Approximate values from a learned model for materials that may not exist.

With ML-r2SCAN shifted to the HSE06 gap, we obtain for HfI₈Ti (P2₁/c) an estimated onset above band gap of 0.081 eV. With ML-r2SCAN shifted to the HSE06 gap, we obtain for CaO₅Sc₂Sr (Cm) an estimated onset above band gap of 0.624 eV. With ML-r2SCAN+rVV10 shifted to the HSE06 gap, we obtain for C₁₈H₁₇IO₃ (R3̄m) an estimated onset above band gap of 0.058 eV. Calculations on Cl₉P₂Rb₃ (P3̄m1) with ML-r2SCAN+rVV10 shifted to the HSE06 gap yield an estimated onset above band gap of 0.103 eV. Calculations on Bi₂Br₄Ca₅O₁₀Sn₂ (P1̄) with ML-r2SCAN shifted to the HSE06 gap yield an estimated onset above band gap of 0.335 eV. Calculations on Br₃F₂Rb₂Sb (P1̄) with ML-r2SCAN+rVV10 shifted to the HSE06 gap yield an estimated onset above band gap of 0.126 eV. With ML-r2SCAN shifted to the HSE06 gap, we obtain for CuNdO₅SrTm (P1̄) (remark: 4f levels left out) an estimated onset above band gap of 0.237 eV. With ML-r2SCAN shifted to the HSE06 gap, we obtain for KCaBO3 (P213) an estimated onset above band gap of 0.751 eV. With ML-r2SCAN+U shifted to the HSE06 gap, we obtain for MnO₈P₂Pb (C2/c) an estimated onset above band gap of 0.129 eV. With ML-r2SCAN+rVV10 shifted to the HSE06 gap, we obtain for As₂K₂NaTl (Ibam) an estimated onset above band gap of 0.157 eV. Calculations on CdGaIO₆ (P3̄1c) with ML-r2SCAN shifted to the HSE06 gap yield an estimated onset above band gap of 0.603 eV. Calculations on CuGa₂In₂O₈Sr (Pm) with ML-r2SCAN shifted to the HSE06 gap yield an estimated onset above band gap of 0.143 eV. Calculations on Cl₆TlVY (P3̄1c) with ML-r2SCAN+U+rVV10 shifted to the HSE06 gap yield an estimated onset above band gap of 0.079 eV. With ML-r2SCAN shifted to the HSE06 gap, we obtain for AgKNaPS₄ (I4̄) an estimated onset above band gap of 0.694 eV. Calculations on platinum triiodide (C2/c) with ML-r2SCAN+rVV10 shifted to the HSE06 gap yield an estimated onset above band gap of 0.168 eV. Calculations on AgF₅Ti (C2/c) with ML-r2SCAN+U shifted to the HSE06 gap yield an estimated onset above band gap of 0.080 eV. Calculations on Cl₂O₅Sr₃W (Cmcm) with ML-r2SCAN shifted to the HSE06 gap yield an estimated onset above band gap of 0.440 eV. Calculations on ClLi₆O₅P (P2₁) with ML-r2SCAN shifted to the HSE06 gap yield an estimated onset above band gap of 0.301 eV. Calculations on AuO₄Ta (I4̄) with ML-r2SCAN shifted to the HSE06 gap yield an estimated onset above band gap of 0.248 eV. Calculations on Ag₂PaRb₂Te₄ (C2/m) with ML-r2SCAN+rVV10 shifted to the HSE06 gap yield an estimated onset above band gap of 0.522 eV. Calculations on BiN₁₅O₉Si₁₅Zn (P2₁2₁2) with ML-r2SCAN shifted to the HSE06 gap yield an estimated onset above band gap of 0.514 eV. With ML-r2SCAN+U shifted to the HSE06 gap, we obtain for EuF₆Li₃ (C2/c) an estimated onset above band gap of 0.104 eV. With ML-r2SCAN+U shifted to the HSE06 gap, we obtain for CrF₆LiMg (C2/m) an estimated onset above band gap of 0.229 eV. Calculations on CuGa₄O₆Te (P1̄) with ML-r2SCAN shifted to the HSE06 gap yield an estimated onset above band gap of 0.106 eV.